Estimates for ideal, clean interfaces

Fm-3m Pt(111) on I4/mcm CuAl2(211) / ML-predicted r2SCAN+rVV10 / ideal work of separation 4.57 J/m^2